Surrogate-model predictions

| crystal | symmetry | case | method | remark | result |
|---|---|---|---|---|---|
| 3C-SiC | F-43m | P on C's site next to a vacancy of Si | ML-predicted hybrid DFT (HSE06) | - | binding energy for (P_C–V_Si)[1-] formed from P_C[1+] + V_Si[1-] + e⁻ (positive means attraction) 2.92 eV |
| monoclinic ZrO₂ | - | pair made of the O self-interstitial and a Cr interstitial (Oᵢ–Crᵢ) | estimated hybrid DFT (HSE06) | - | binding energy for (Crᵢ–Oᵢ)[1-] formed from Crᵢ[1+] + Oᵢ[2-] (positive means attraction) 0.75 eV |
| monoclinic HfO₂ | P2₁/c, No. 14 | pair made of a Mo substitutional on Hf and a C substitutional on O (MoHf–CO) | ML-predicted hybrid DFT (HSE06) | - | binding energy for (C_O–Mo_Hf)[2-] formed from C_O[2-] + Mo_Hf[0] (positive means attraction) 0.67 eV |
| GaN | - | pair made of a F substitutional on N and an As substitutional on N (FN–AsN) | estimated hybrid DFT (HSE06) | - | binding energy for n-type limit, EF = Ec (positive means attraction) 0.84 eV |
| beta-Ga2O3 | C2/m | Ba on Ga's site next to a vacancy of O | ML-hybrid DFT (HSE06) | shallow levels aren't counted | (1+/1-) transition level above the valence band 3.51 eV |
| θ-Al2O3 | C2/m | Fe on Al's site next to interstitial C | surrogate hybrid DFT (HSE06) | - | binding energy for (Fe_Al–Cᵢ)[3-] formed from Fe_Al[1-] + Cᵢ[2-] (positive means attraction) -0.25 eV |